According to ML-r²SCAN with HSE06 band edges, a chromium atom occupying a copper lattice site in BaCu2GeS4 (P3121) (growth conditions giving the lowest defect formation energy) (remark: further charges may be stable) has a formation energy with Fermi level in mid gap of 1.65 eV.
At the ML-r²SCAN+rVV10 with HSE06 band edges level, CaAgP(10-10) [P-62m] deposited on Ba2SnO4(001) [I4/mmm] shows a valence offset (film less substrate) of 3.67 eV.
According to ML-r²SCAN+rVV10 with HSE06 band edges, interstitial N in SrLaAgSe2Te (Cmcm) (in the growth that favours it most) (remark: further charges may be stable) has a formation energy with Fermi level in mid gap of 3.67 eV.
According to an ML model of a dielectric-dependent hybrid + spin-orbit coupling, BaZrO3/BaZr0.5Sn0.5O3, strained to SrTiO3 (001) (remark: this method failed a lab check) has a hole barrier from the first layer into the second of 0.22 eV.